Approximate values from a learned model for materials that may not exist (not simulated directly).

Cu6Au3Ga2 in C2/m | ML-DFT-r2SCAN | rms Fermi velocity: 9.3 ×10⁵ m/s
Zr7ZnFePdPt6 in I4/mmm, #139 | ML-DFT-r2SCAN | rms Fermi velocity: 3.55 ×10⁵ m/s
calcium palladium arsenide Ca2Pd5As2 in P4/mmm, #123 | ML-DFT-r2SCAN | rms Fermi velocity: 5.64 ×10⁵ m/s
Ta2VIn3Ir6Pd12 in P4/mmm, #123 | ML-DFT-r2SCAN | rms Fermi velocity: 3.42 ×10⁵ m/s
Ca3NiGa3 intermetallic in C2/m, #12 | ML-DFT-r2SCAN | rms Fermi velocity: 4.05 ×10⁵ m/s
Ca3PtZn2 in Cmmm | ML-DFT-r2SCAN | rms Fermi velocity: 6.16 ×10⁵ m/s
Ba3Ca4La20Pt3Rh6 in P3, #143 | ML-DFT-r2SCAN | rms Fermi velocity: 1.74 ×10⁵ m/s
Ru2PtSc3 intermetallic in P6/mmm, #191 | ML-DFT-r2SCAN | rms Fermi velocity: 6.99 ×10⁵ m/s